Surrogate-model predictions

## 2H-MoS<sub>2</sub> [P6<sub>3</sub>/mmc], Ta-for-Mo substitution adjacent to a Sn-for-Mo substitution
estimated HSE06 results
binding energy E<sub>b</sub> (> 0 is attractive) for (Sn<sub>Mo</sub>-Ta<sub>Mo</sub>)<sup>3-</sup> from Sn<sub>Mo</sub><sup>2-</sup> + Ta<sub>Mo</sub><sup>1-</sup>: -0.89 eV

## wurtzite AlN [P63mc], Be on Al's site next to Fe on Al's site
estimated HSE06 results
remark: shallow levels aren't counted
(1−/0) defect level above the top of the valence band: 1.19 eV

## CdTe, Na-for-Cd substitution adjacent to a C-for-Cd substitution
ML-estimated HSE06 results
binding energy E<sub>b</sub> (> 0 is attractive) for E<sub>F</sub> at the VBM: 0.82 eV

## 4H-SiC, Si vacancy adjacent to a P-for-Si substitution
ML-estimated HSE06 results
binding energy E<sub>b</sub> (> 0 is attractive) for E<sub>F</sub> at the CBM: 1.92 eV

## monoclinic HfO<sub>2</sub>, vanadium in an interstitial position adjacent to a P-for-O substitution
ML-estimated HSE06 results
binding energy E<sub>b</sub> (> 0 is attractive) for (P<sub>O</sub>-vanadium<sub>i</sub>)<sup>6+</sup> from P<sub>O</sub><sup>3+</sup> + vanadium<sub>i</sub><sup>3+</sup>: -0.93 eV

## bixbyite In2O3 [Ia-3], Be on In's site next to interstitial Cu
surrogate HSE06 results
binding energy E<sub>b</sub> (> 0 is attractive) for (Be<sub>In</sub>-Cu<sub>i</sub>)<sup>2+</sup> from Be<sub>In</sub><sup>0</sup> + Cu<sub>i</sub><sup>2+</sup>: 1.68 eV

## cubic CoSi<sub>2</sub> [Fm-3m], Bi–vacancy pair moving on the Co sublattice, fluorite-type
ML-estimated r²SCAN results
migration barrier: 3.02 eV

## sapphire (Al<sub>2</sub>O<sub>3</sub>), Zn-for-Al substitution adjacent to a Fe-for-Al substitution
ML-HSE06 results
binding energy E<sub>b</sub> (> 0 is attractive) for (Fe<sub>Al</sub>-Zn<sub>Al</sub>)<sup>2+</sup> from Fe<sub>Al</sub><sup>2+</sup> + Zn<sub>Al</sub><sup>0</sup>: 0.25 eV

## 2H-WS<sub>2</sub> [P6<sub>3</sub>/mmc], Cl-for-S substitution adjacent to an As-for-W substitution
ML-HSE06 results
binding energy E<sub>b</sub> (> 0 is attractive) for (As<sub>W</sub>-Cl<sub>S</sub>)<sup>0</sup> from As<sub>W</sub><sup>1-</sup> + Cl<sub>S</sub><sup>1+</sup>: 0.89 eV

## A-type La<sub>2</sub>O<sub>3</sub>, Si-for-La substitution adjacent to an Ag-for-La substitution
estimated HSE06 results
binding energy E<sub>b</sub> (> 0 is attractive) for neutral pair from neutral constituents: 4.15 eV

## C [Fd-3m], interstitial H next to interstitial Mn
ML-HSE06 results
binding energy E<sub>b</sub> (> 0 is attractive) for E<sub>F</sub> at midgap: 2.88 eV

## InP, Be in an interstitial position adjacent to a B-for-In substitution
ML-predicted HSE06 results
binding energy E<sub>b</sub> (> 0 is attractive) for (B<sub>In</sub>-Be<sub>i</sub>)<sup>2+</sup> from B<sub>In</sub><sup>0</sup> + Be<sub>i</sub><sup>2+</sup>: 0.45 eV

## alpha-quartz SiO2 [P3221], As on O's site next to As on O's site
ML-predicted HSE06 results
binding energy E<sub>b</sub> (> 0 is attractive) for (As<sub>O</sub>-As<sub>O</sub>)<sup>3+</sup> from As<sub>O</sub><sup>1+</sup> + As<sub>O</sub><sup>2+</sup>: 1.79 eV

## GaAs, Si-for-Ga substitution adjacent to a F-for-As substitution
surrogate HSE06 results
binding energy E<sub>b</sub> (> 0 is attractive) for (F<sub>As</sub>-Si<sub>Ga</sub>)<sup>1+</sup> from F<sub>As</sub><sup>0</sup> + Si<sub>Ga</sub><sup>1+</sup>: 0.58 eV

## 2H-WSe<sub>2</sub> [P6<sub>3</sub>/mmc], N-for-Se substitution adjacent to a Cd-for-W substitution
surrogate HSE06 results
remark: shallow levels aren't counted
(3−/2−) defect level above the top of the valence band: 1.27 eV

## diamond cubic Si [Fd-3m], interstitial C next to interstitial Co
ML-estimated HSE06 results
binding energy E<sub>b</sub> (> 0 is attractive) for E<sub>F</sub> at the VBM: 0.66 eV